Estimates, from a fitted model

The ML-estimated stiffness coefficient C11 of Be13Y equals 274 GPa.